Surrogate-model predictions

Formula & Space group & Case & Functional & Fixed-charge binding energy for N_i(0) + Ni_i(0) → N_i–Ni_i(0) [eV] \\
\hline
diamond cubic Si & Fd-3m & interstitial N next to interstitial Ni & estimated HSE06 & 0.76 \\